According to ML-HSE06 + SOC, InAs0.875P0.125/In0.3125Al0.6875As0.875Sb0.125 on a (001) In0.375Al0.625As substrate (remark: this method failed a lab check) has a conduction band offset ΔEc (positive if lower in InAs0.875P0.125) of 0.91 eV.